Rough figures, taken from calculations and perturbed at random

When substitutional O on the N site complexed with substitutional Fe on the Ga site in wurtzite gallium(III) nitride in P6_3mc, #186 is calculated with approximate HSE06, the E_b (positive = bound) for Fe_Ga (q = -1) + O_N (q = +1) -> (Fe_Ga–O_N) (q = 0) is 0.7 eV. We ran approximate HSE06 on an interstitial H atom complexed with substitutional Al on the Si site in sinoite (disilicon dinitride oxide) and found that its E_b (positive = bound) for neutral defects is 5.12 eV. When an interstitial K atom complexed with substitutional B on the Si site in alpha-quartz silicon dioxide is calculated with approximate HSE06, the E_b (positive = bound) for Fermi energy at mid-gap is 1.04 eV. We ran approximate HSE06 on substitutional Sr on the Hf site complexed with substitutional F on the O site in baddeleyite-type hafnium dioxide (remark: the host may rearrange around F_O–Sr_Hf(+2); a lower state of F_O–Sr_Hf(+2) may be missing; the host may rearrange around Sr_Hf(+1)) and found that its E_b (positive = bound) for F_O (q = +1) + Sr_Hf (q = +1) -> (F_O–Sr_Hf) (q = +2) is 0.89 eV. When interstitial O next to interstitial O in 4H-SiC in P63mc is calculated with approximate HSE06, the E_b (positive = bound) for O_i (q = -2) + O_i (q = 0) -> (O_i–O_i) (q = -2) is 0.94 eV. When a vacant S site complexed with substitutional C on the S site in molybdenite (molybdenum(IV) sulfide) in P6_3/mmc, #194 is calculated with approximate HSE06, the E_b (positive = bound) for C_S (q = -1) + Va_S (q = -1) -> (C_S–Va_S) (q = -2) is 0.39 eV. When substitutional Hf on the Al site complexed with substitutional Cl on the O site in sapphire (aluminium oxide) is calculated with approximate HSE06 (remark: Cl_O–Hf_Al(0) has rearranged away from the named sites; the host may rearrange around Cl_O–Hf_Al(0)), the E_b (positive = bound) for neutral defects is 1.99 eV. When a vacant Al site complexed with substitutional C on the N site in wurtzite aluminium nitride is calculated with approximate HSE06 (remark: C_N–v_Al(-4) may not be converged; C_N–v_Al can rearrange into a lower defect; v_Al can rearrange into a lower defect), the E_b (positive = bound) for Fermi energy at the conduction band edge is -1.57 eV. We ran approximate HSE06 on a vacant W site complexed with substitutional Mo on the W site in 2H-tungsten(IV) selenide in P6_3/mmc, #194 and found that its E_b (positive = bound) for Fermi energy at the valence band edge is -0.13 eV. When Sc on Zr's site next to a vacancy of O in monoclinic ZrO2 in P21/c is calculated with approximate HSE06, the E_b (positive = bound) for Sc_Zr (q = 0) + Va_O (q = +2) -> (Sc_Zr–Va_O) (q = +2) is 0.97 eV. We ran approximate HSE06 on a vacant N site complexed with substitutional Hf on the Si site in beta-trisilicon tetranitride and found that its E_b (positive = bound) for Hf_Si (q = 0) + Va_N (q = +3) -> (Hf_Si–Va_N) (q = +3) is 1.42 eV. When an interstitial H atom complexed with substitutional N on the O site in cubic yttrium(III) oxide in Ia-3, #206 is calculated with approximate HSE06 (remark: the host may rearrange around N_O–H_i(+5); N_O–H_i(+5) may not be converged), the E_b (positive = bound) for N_O (q = +4) + H_i (q = +1) -> (N_O–H_i) (q = +5) is -0.94 eV. When substitutional Ge on the La site complexed with substitutional F on the O site in hexagonal lanthanum(III) oxide is calculated with approximate HSE06 (remark: the host may rearrange around F_O–Ge_La(-2)), the E_b (positive = bound) for F_O (q = +1) + Ge_La (q = -3) -> (F_O–Ge_La) (q = -2) is 0.59 eV. When substitutional La on the Zr site complexed with substitutional C on the O site in ordered Hf0.5Zr0.5O2 in Pc, #7 (chemically ordered alloy) is calculated with approximate HSE06 (remark: the host may rearrange around C_O–La_Zr(+3); the host may rearrange around C_O(+4)), the E_b (positive = bound) for C_O (q = +4) + La_Zr (q = -1) -> (C_O–La_Zr) (q = +3) is 1.03 eV. We ran approximate HSE06 on substitutional Ga on the In site complexed with substitutional F on the O site in bixbyite indium sesquioxide and found that its E_b (positive = bound) for F_O (q = +1) + Ga_In (q = 0) -> (F_O–Ga_In) (q = +1) is 0.54 eV. We ran approximate HSE06 on an interstitial H atom complexed with antisite Zn on the Ga sublattice in indium gallium zinc oxide in P2/m, #10 (chemically ordered alloy) and found that its E_b (positive = bound) for Zn_Ga (q = 0) + H_i (q = +1) -> (Zn_Ga–H_i) (q = +1) is 0.17 eV.